# Neural-network predictions for real and hypothetical materials (not first-principles results)

Cu24Sb7Au3C (C2/m) / ML-r²SCAN / interband ε2 at 0.75 eV: 62